Estimated by a model fitted to DFT

ML-estimated hybrid DFT (HSE06) run on m-hafnium(IV) oxide, hafnium-site sodium neighboring hafnium-site niobium (remark: shallow levels aren't counted) finished: transition level above valence band (+1/0) = 0.66 eV